Estimated by a model fitted to DFT

Task: estimate the ML-HSE06 result for Ti on the Y site beside As at an O site in bixbyite Y2O3.
Answer: binding energy (positive if they attract) (between neutral defects) 2.47 eV